Rough figures, taken from calculations and perturbed at random

According to approximate HSE06, one P atom in place of a host C atom directly beside the Cl_C substitutional defect in 4H-SiC (remark: Cl_C–P_C(+4) may not be converged) has a +4/+3 thermodynamic level below the CBM of 1.37 eV.

According to approximate HSE06, the N_O-Nb_Hf pair in monoclinic HfO2 has a complex binding energy, N_O(+2) + Nb_Hf(+1) → N_O–Nb_Hf(+3) of -0.62 eV.

According to approximate HSE06, the first-neighbour pair formed by B occupying one Si site and Cu at an interstitial site in diamond cubic Si has a binding energy (attraction positive) for B_Si(-1) + Cu_i(+1) → B_Si–Cu_i(0) of 0.52 eV.

At the approximate HSE06 level, a complex of Cl on the S site and Cl on the S site in 2H-WS2 (P63/mmc) shows a binding energy of the -1 complex of 0.44 eV.

At the approximate HSE06 level, Ga on the Al sublattice and N occupying one O site side by side in θ-Al2O3 shows a ε(+3/+1) above the valence band maximum of -0.17 eV.

According to approximate r2SCAN, the interstitial Au atom carrying total charge +1 in zinc-blende GaAs has a long-range migration barrier (in all three dimensions) of 0.44 eV.

At the approximate HSE06 level, S substituting for N as a nearest neighbour of O at a site normally held by N in wurtzite GaN shows a distance of the +2/0 level below the conduction band of -0.44 eV.

According to approximate HSE06, a complex of Y at a site normally held by Hf and Ti substituting for Hf at nearest-neighbour separation in hafnon (HfSiO4) has a binding energy (positive if they attract) (Ti_Hf(0) + Y_Hf(-1) → Ti_Hf–Y_Hf(-1)) of -0.22 eV.

At the approximate HSE06 level, substitutional Li on the Al sublattice paired with S on the N site in wurtzite AlN shows a binding energy of the +2 complex of 1.12 eV.

According to approximate r2SCAN, Hf in interstitial configuration in the +4 charge state in zinc-blende GaP has an energy barrier for diffusion (excluding formation) (in all three dimensions) of 2.19 eV.

At the approximate HSE06 level, the first-neighbour pair formed by a single P atom replacing S and W at a site normally held by Mo in bulk 2H-MoS2 shows a Fermi-level-dependent binding energy at the valence band's top of 0.04 eV.

At the approximate r2SCAN level, Cl in interstitial configuration with charge +1 in BN (zinc-blende) shows a migration barrier (in all three dimensions) of 2.94 eV.

According to approximate HSE06, Mo(i)(+4) in anatase TiO2 (remark: If the spin changes on the way, to 2 unpaired electrons, the barrier in r2SCAN could be as low as 1.45 eV; If the spin changes on the way, to 2 unpaired electrons, the barrier in HSE06 could be as low as 1.45 eV) has a hopping barrier for long-range diffusion (in all three dimensions) of 1.56 eV.

At the approximate HSE06 level, one H atom in an interstitial position in the first coordination shell of one N atom in place of a host O atom in wurtzite ZnO (remark: N_O–H_i(+4) may not be converged) shows a (+4/+1) level measured from the valence band maximum of 0.1 eV.

At the approximate HSE06 level, interstitial As with charge +3 in CaF2 (fluorite-type) (remark: 3 of the search's elastic bands or relaxations gave no result, which could hide a lower path; r2SCAN's barrier changed by -0.37 eV from the smaller supercell to the larger, so it may not be converged in the cell's size; The lowest form's or the saddle's largest moves, in the smaller cell and then in HSE06, add up to over 0.8 Å, so HSE06's value is less sure) shows a migration barrier (in all three dimensions) of 2.68 eV.

According to approximate r2SCAN, Cl(i) in charge state -1 in Si2N2O (orthorhombic) has a long-range migration barrier (along [0 0 1]) of 0.87 eV.

According to approximate HSE06, a nearest-neighbor pair of substitutional N on the O sublattice and a Ca atom occupying an Y site in bixbyite Y2O3 has a reaction energy gain for Ca_Y(-1) + N_O(0) → Ca_Y–N_O(-1) of -0.07 eV.

According to approximate HSE06, C on Ge's site next to interstitial H in diamond-cubic Ge (Fd-3m) has a binding energy of the complex formed via C_Ge(0) + H_i(0) → C_Ge–H_i(0) of 1.62 eV.

According to approximate HSE06, Ga at a site normally held by Mg next to Na at a site normally held by Mg in MgO (Fm-3m) has a (0/-2) level measured from the valence band maximum of 6.32 eV.

According to approximate HSE06, N on O's site next to Sn on Si's site in α-quartz SiO2 (remark: the host may rearrange around N_O–Sn_Si(+2)) has a ε(+2/+1) − E_V of 0.96 eV.

At the approximate HSE06 level, the phosphorus vacancy beside selenium at a phosphorus site in zinc-blende InP shows a binding energy (positive if they attract) (Se_P(+1) + v_P(+1) → Se_P–v_P(+2)) of -0.16 eV.

According to approximate HSE06, P replacing a Si atom next to Si on the N site in beta-Si3N4 (P63/m) (remark: some electrons of P_Si–Si_N(-3) may be the host's own; some electrons of P_Si–Si_N(-4) may be the host's own; P_Si–Si_N(-4) may not be converged; P_Si–Si_N can rearrange into a lower defect; the host may rearrange around P_Si–Si_N(-4)) has a -3/-4 thermodynamic level (from VBM) of 5.28 eV.

According to approximate r2SCAN, Ge on the Si site paired with a Si vacancy in CoSi2 (Fm-3m) (fluorite-type) has a rate-limiting migration barrier (in all three dimensions) of 1.88 eV.

At the approximate HSE06 level, a nearest-neighbor pair of substitutional Nb on the Zr sublattice and Ga replacing a Zr atom in monoclinic ZrO2 shows a binding energy of the -1 complex of 0.05 eV.

According to approximate r2SCAN, As migration by the interstitial mechanism in GeO2 (P42/mnm) (rutile, charge +3) has a hopping barrier for long-range diffusion (along [0 1 0]) of 1.87 eV.

At the approximate r2SCAN level, the 0 state of interstitially diffusing O in zinc-blende ZnS shows an energy barrier for diffusion (excluding formation) (in all three dimensions) of 1.44 eV.

At the approximate r2SCAN level, B on interstitial sites carrying total charge +1 in InGaAs2 (P-4m2) (ordered zinc-blende) shows a migration enthalpy (within the (0 0 1) plane) of 0.77 eV.

According to approximate HSE06, N on interstitial sites, q = -1 in GaSb (zinc-blende) (remark: r2SCAN's barrier changed by -0.35 eV from the smaller supercell to the larger, so it may not be converged in the cell's size; The final single points moved r2SCAN's barrier by +0.31 eV, so it depends on the k-points, or on which electronic state a run finds) has a rate-limiting migration barrier (in all three dimensions) of 1.65 eV.

According to approximate HSE06, the Ge-on-C substitution paired with the C_i defect at nearest-neighbour distance in diamond (C) (remark: Ge_C–C_i(-2) may not be converged) has a binding energy at E_F = the conduction band's bottom of 2.72 eV.

According to approximate HSE06, a complex of Sc replacing a Hf atom and a Si_Hf substitution in HfZrO4 (Pc) (an ordered alloy) has a binding energy for Sc_Hf(-1) + Si_Hf(0) → Sc_Hf–Si_Hf(-1) of -0.04 eV.

At the approximate HSE06 level, B on the Ge sublattice immediately neighbouring the B-on-Si substitution in zinc-blende SiGe (F-43m) (an ordered alloy) (remark: at or just beyond a band edge in HSE06) shows a thermodynamic charge transition level (0/-2) from the valence band of -0.16 eV.

At the approximate HSE06 level, a nearest-neighbor pair of an oxygen interstitial and a Mg_Zn substitution in crystalline InGaZnO4, with Ga and Zn ordered in rows shows a thermodynamic charge transition level (+1/0) from the valence band of 0.71 eV.